# Output of a DFT surrogate for possibly hypothetical materials (not calculations)

crystal, symmetry, system, functional, remark, result
BaOs on amorphous ZrO2, -, -, ML-DFT (r2SCAN), a learned potential made the glass, unrelaxed work of separation 2.3 J/m²
NbVO4F2, P2_12_12_1, -, ML-r2SCAN+rVV10, without LO-TO splitting, highest zone-center phonon 1051 cm⁻¹
MgZr2, R-3m, (10-14) surface, ML-DFT (r2SCAN), -, surface energy 1.5 J/m²
manganese cobalt nitride (MnCo3N), Pm-3m, -, ML-DFT (r2SCAN), -, estimated band gap 0.0 eV
NbGe6, C2, (20-1) surface, ML-DFT (PBEsol), -, work function 4.5 eV
V-Cr-Mn compound VCr14Mn, Cmmm, -, ML-DFT (PBEsol), -, bulk modulus 271 GPa
Ag2ZnSnSeTe3, Cm, (31-2) facet, ML-DFT (r2SCAN), -, surface energy 0.3 J/m²
SrYTi4Se8, P-4m2, -, ML-r2SCAN+rVV10, -, estimated band gap 0.0 eV
ordered Mg0.5Cd0.5S, Pmc2_1, -, ML-DFT (r2SCAN), without LO-TO splitting, highest zone-center phonon 349 cm⁻¹
BaSnSb2S6, Pmn2_1, -, ML-DFT (r2SCAN), without LO-TO splitting, highest zone-center phonon 355 cm⁻¹
amorphous Sr38La35Hf27 oxynitride with 43% N, -, -, ML-r2SCAN+rVV10, a learned potential made the glass, density 6.3 g/cm³
lanthanum magnesium sulfide (La5MgS8), I-4, -, ML-DFT (r2SCAN), -, shear modulus 32 GPa